Surrogate-model predictions

ML-r2SCAN+rVV10 run on hexagonal Mo2GaC(0001)/tetragonal Zr5Te4(110) interface finished: work of separation = 2.56 J/m²
ML-r2SCAN+rVV10 run on tetragonal Nb5Se4(110)/tetragonal Ti2N(111) interface finished: work of separation = 2.38 J/m²
ML-r2SCAN+rVV10 run on orthorhombic BaPd(111)/α-BaCu2Se2(001) interface (remark: this method failed a lab check: work of separation) finished: work of separation = 1.8 J/m²
ML-r2SCAN+rVV10 run on MgCu2-type YPt2(100)/tetragonal SrGa4(112) interface finished: work of separation = 2.33 J/m²
ML-r2SCAN+rVV10 run on cubic BaO(100)/rhombohedral NaScO2(10-14) interface finished: work of separation = 0.64 J/m²
ML-r2SCAN+rVV10 run on monoclinic SrBiO3(10-1)/orthorhombic LaYO3(001) interface finished: work of separation = 2.28 J/m²
ML-r2SCAN+rVV10 run on CsCl-type VTc(110)/orthorhombic LaYO3(100) interface (remark: this method failed a lab check: work of separation) finished: work of separation = 2.03 J/m²
ML-r2SCAN+rVV10 run on orthorhombic Cr3C2(001)/cubic CsCl(110) interface (remark: this method failed a lab check: work of separation) finished: work of separation = 0.59 J/m²
ML-r2SCAN+rVV10 run on cubic Fe4N(100)/face-centered cubic Pt(100) interface finished: work of separation = 6.41 J/m²
ML-r2SCAN+rVV10 run on C49 ZrSi2(010)/cubic FeNi3(100) interface finished: work of separation = 6.19 J/m²
ML-r2SCAN+rVV10 run on P63/mmc PtSb(10-10) on P63/mmc ZrNi3(10-10) finished: work of separation = 3.24 J/m²
ML-r2SCAN+rVV10 run on I-42m Cu2CdSiTe4(001) on I4/mcm TlInSe2(211) finished: work of separation = 0.45 J/m²